amorphous Ge29Se51S20
functional: ML-r2SCAN
remark: a learned potential made the glass
static dielectric constant: 7.05

VK2F6 in No. 13
functional: ML-HSE06
estimated band gap: 3.26 eV